Surrogate-model predictions for real and hypothetical materials.

Calculations on KMnAl2(PO4)3·2H2O (C2/c) (temp. 300 K) with ML-r²SCAN+U yield a lattice thermal conductivity κ_pure of isotopically pure material of 2.35 W/(m K).
With ML-DFT (r2SCAN), we obtain for Sr2Cd2O2TeS (P3m1) (temp. 300 K) a lattice thermal conductivity κ_pure of isotopically pure material of 2.70 W/(m K).